Estimated by a model fitted to DFT

formula & method & remark & work of separation [J/m²] \\
\hline
P4/nmm LaCuOS(102) on F-43m InP(110) & ML-r2SCAN+rVV10 & - & 0.85 \\
CuAu(101) on matlockite-structured LaOBr(001) & ML-r2SCAN+rVV10 & this method failed a lab check: a work of adhesion's change between two substrates & 0.41 \\
orthorhombic IrGe(001) on top of orthorhombic PdSe2(001) & ML-r2SCAN+rVV10 & this method failed a lab check: work of separation & 1.19 \\
cubic Ir(100) on top of cubic BaS(100) & ML-r2SCAN+rVV10 & this method failed a lab check: work of separation & 1.63 \\
P-6m2 MoP(10-11) on Fm-3m PbS(111) & ML-r2SCAN+rVV10 & this method failed a lab check: work of separation & 1.02 \\
Fm-3m ScS(100) on I41/a SrZnF4(001) & ML-r2SCAN+rVV10 & this method failed a lab check: work of separation & 1.22 \\
tetragonal Hf3Ge2(110) on top of cubic NiMnSb(110) & ML-r2SCAN+rVV10 & - & 3.08 \\
face-centered cubic Pb(100) on top of hexagonal GaS(0001) & ML-r2SCAN+rVV10 & this method failed a lab check: work of separation & 0.34 \\
V(110) on W5Si3-structured W5Si3(101) & ML-r2SCAN+rVV10 & this method has passed no lab check, and failed one on pairs that react & 5.06 \\
face-centered cubic Pd(100) on top of cubic Si(111) & ML-r2SCAN+rVV10 & this method failed a lab check: work of separation & 4.07 \\
Pm-3m HoRh(111) on P63/mmc Lu(10-11) & ML-r2SCAN+rVV10 & - & 3.43 \\
orthorhombic GdAlO3(100) on top of monoclinic ScTaO4(110) & ML-r2SCAN+rVV10 & - & 2 \\
tetragonal FeNi(001) on top of MAX-phase Ti2GaN(0001) & ML-r2SCAN+rVV10 & - & 4.8 \\
CsCl-type VTc(111) on top of body-centered cubic K(111) & ML-r2SCAN+rVV10 & - & 1.27 \\
cubic SrTl(110) on top of monoclinic NiPS3(001) & ML-r2SCAN+rVV10 & this method failed a lab check: work of separation & 0.79 \\
Ag(111) on La2SiO5(100) (X1 oxyorthosilicate structure) & ML-r2SCAN+rVV10 & this method failed a lab check: a work of adhesion's change between two substrates & 0.75 \\